ML-r2SCAN+rVV10 predicts that CuSnO3 (R-3) (at 300 K) has a median heat-carrier speed of 2.91 km s⁻¹. ML-DFT (r2SCAN) gives MgWO4 (Cmmm, #65) (T = 300 K) a median heat-carrier speed of 3.53 km s⁻¹. ML-DFT (r2SCAN) gives Ca10(PO4)6Bi (P-3, #147) (T = 300 K) a median heat-carrier speed of 2.80 km s⁻¹. ML-DFT (r2SCAN) gives MgPt3(SeO4)6 (R3, #146) (T = 300 K) a median heat-carrier speed of 2.16 km s⁻¹. ML-r2SCAN+U predicts that Dy2MgSiO6 (P21/c) (at 300 K) has a median heat-carrier speed of 3.34 km s⁻¹. ML-DFT (r2SCAN) gives AgAlSnS4 (Imma, #74) (T = 300 K) a median heat-carrier speed of 2.42 km s⁻¹. ML-DFT (r2SCAN) gives AlSi2C2N (Pmn2_1, #31) (T = 300 K) a median heat-carrier speed of 6.30 km s⁻¹. ML-r2SCAN+rVV10 gives BiSeS (P2, #3) (T = 300 K) a median heat-carrier speed of 1.47 km s⁻¹. ML-r2SCAN+rVV10 gives Sr2BiMnS5 (Cmc2_1, #36) (T = 300 K) a median heat-carrier speed of 1.80 km s⁻¹. ML-r2SCAN+U gives MgTi2VNiP2O11 (P-1, #2) (T = 300 K) a median heat-carrier speed of 3.78 km s⁻¹. ML-DFT (r2SCAN) predicts that Ba2Cd(NbO4)2 (C2/m, #12) (T = 300 K) has a median heat-carrier speed of 2.19 km s⁻¹. ML-DFT (r2SCAN) gives BiNbO4 (C2/c, #15) (T = 300 K) a median heat-carrier speed of 2.16 km s⁻¹.